# Neural-network predictions for real and hypothetical materials (not first-principles results)

Q: What does ML-r2SCAN shifted to the HSE06 gap give for YBiAg₂Se₄ (space group P2/m, monoclinic)?
A: The α_dir(589 nm) is 4.8 per μm.

Q: What does ML-r2SCAN shifted to the HSE06 gap give for ZnBeSi₂Sb₄ (space group I4̄, tetragonal)?
A: The α_dir(589 nm) is 7.7 per μm.

Q: What does ML-r2SCAN shifted to the HSE06 gap give for K2CaCdF6 (space group P21/c)?
A: The α_dir(589 nm) is 0.0 per μm.

Task: estimate the ML-r2SCAN shifted to the HSE06 gap result for YRb₃Sb₂O₆ (space group P3̄m1, trigonal).
Answer: α_dir(589 nm) 0.0 per μm